Estimates for ideal, clean interfaces

surrogate r2SCAN+rVV10 predicts that the Cd(0001)/NbP(103) interface has a work of separation of 1.15 J/m².